Machine-learning estimates, not calculations

crystal & theory & remark & W$_{sep}$ [J m⁻²] \\
\hline
PaIr$_3$(100) [Pm$\bar{3}$m] grown on CuAlO$_2$(01$\bar{1}$2) [R$\bar{3}$m] & surrogate r2SCAN+rVV10 & this method failed a lab check: work of separation & 1.62 \\
P63/mmc C(0001) on P-4m2 AlInAs2(100) [zincblende (110)] & surrogate r2SCAN+rVV10 & this method failed a lab check: work of separation & 0.25 \\
Pm-3m TbMg(100) on R-3m KLaO2(0001) & surrogate r2SCAN+rVV10 & this method failed a lab check: work of separation & 0.28 \\
Al(111) [Fm$\bar{3}$m] grown on WB(001) [I4$_1$/amd] & surrogate r2SCAN+rVV10 & - & 3.15 \\
I4/mcm Ta5Ge3(110) on Cmcm Pd3S(110) & surrogate r2SCAN+rVV10 & - & 4.32 \\
BaPd(010) [Cmcm] grown on TiSi$_2$(010) [Cmcm] & surrogate r2SCAN+rVV10 & - & 1.51 \\
AlInAs$_2$(001) [P$\bar{4}$m2] [zincblende (100)] grown on TiPtGe(100) [F$\bar{4}$3m] & surrogate r2SCAN+rVV10 & - & 1.83 \\
P6/mmm VB2(10-11) on Fm-3m Pd(100) & surrogate r2SCAN+rVV10 & - & 4.06 \\